formula, space group, method, result
YCo12B6, "R-3m, #166", ML-r2SCAN, plasma frequency 2.78 eV
HfNb, "Pm-3m, #221", "ML-r²SCAN, from the Fermi surface", average plasma frequency ωp 7.37 eV
Ti5N6, "P3, #143", ML-r2SCAN, plasma frequency 2.48 eV
LaCu4Si2, "Cmmm, #65", ML-r2SCAN, plasma frequency 5.77 eV
V8CuPd3S24, C2, ML-r²SCAN+rVV10, plasma frequency 0.86 eV
SrNiRhAs2, I-4m2, ML-r2SCAN, plasma frequency 4.12 eV
Nb6B15Ru5W9, "F222, #22", ML-r2SCAN, plasma frequency 2.98 eV
ZrMn4Al8, "I4/mmm, #139", "ML-r²SCAN, from the Fermi surface", average plasma frequency ωp 2.87 eV
ScAg2Zn, Fm-3m, ML-r2SCAN, plasma frequency 5.46 eV
ScCrAs2, "R-3m, #166", ML-r2SCAN, plasma frequency 1.99 eV
TiTa3, "Immm, #71", ML-r2SCAN, plasma frequency 5.37 eV
Ti2Nb4In3C3, "P6/mmm, #191", ML-r2SCAN, plasma frequency 3.08 eV
Ba13SiSb2Au12, P21/m, ML-r2SCAN, plasma frequency 1.54 eV
CsAu2S2, "I4/mmm, #139", ML-r2SCAN, plasma frequency 2.80 eV
Y6Hf7ZnN3, "I4_1/amd, #141", ML-r2SCAN, plasma frequency 2.05 eV
Np2Ni12P7, P-6, ML-r2SCAN, plasma frequency 1.41 eV
YZrCo8B2, "Cmmm, #65", ML-r2SCAN, plasma frequency 2.77 eV
CuCoSe4, P21/c, ML-r2SCAN, plasma frequency 2.53 eV
Rh3LiO, "Pm-3m, #221", ML-r2SCAN, plasma frequency 5.98 eV
La3Hf4Rh4, Immm, ML-r2SCAN, plasma frequency 2.84 eV
Ba2YP18, P-6m2, ML-r2SCAN, plasma frequency 1.75 eV
Y6CoNi4Rh15, Cmcm, ML-r2SCAN, plasma frequency 2.96 eV
Ba2In2Sn3, "C2/m, #12", ML-r2SCAN, plasma frequency 3.22 eV
Y2C3Sb, R-3m, ML-r2SCAN, r2SCAN plasma frequency 4.30 eV